Estimated by a model fitted to DFT

Mo on Ga's site next to interstitial Na in wurtzite GaN [P63mc] was studied in estimated HSE06 (remark: shallow levels aren't counted), where its (2+/+) level relative to the valence band maximum equals 1.98 eV. Within ML-estimated HSE06, the Ta_Sn–F_i pair in rutile stannic oxide (remark: shallow levels aren't counted) is found to have a (+/0) level relative to the valence band maximum of 0.63 eV.